Machine-learning estimates, not calculations

Q: What does ML-r²SCAN+rVV10 give for I4/mmm In(101) on P-3m1 TiTe2(0001)?
A: The work of separation per unit area is 0.6 J/m2.